ML estimates for possibly hypothetical materials (not first-principles results).

At the ML-DFT (r2SCAN) level, Pb₂PtSe₆(011) surface (Pnnm, no. 58) shows an ionization potential of 4.91 eV.

According to ML-r2SCAN+rVV10, BaCuS₂(101) surface (Pnma, no. 62) has an ionization potential of 4.14 eV.